{"compound": "cubic CoHfSbO6", "space_group": "P23", "system": "temp. 300 K", "method": "ML-r2SCAN+U", "isotopically pure lattice thermal conductivity [W/(m K)]": 8.2}
{"compound": "tetragonal GeGaSbO4", "space_group": "P42/m", "method": "ML-r²SCAN", "shear modulus [GPa]": 33.0}